Q: What does ML-r²SCAN+rVV10 give for the Tb(0001) [P6₃/mmc]/NaCl(100) [Fm-3m] interface (remark: this method failed a lab check)?
A: The ideal work of separation (W_sep) is 0.48 J m⁻².

Q: What does ML-r²SCAN+rVV10 give for a Cu(001)/Mo-terminated Mo₃Si(001) stack (remark: this method failed a lab check)?
A: The separation work is 3.49 J m⁻².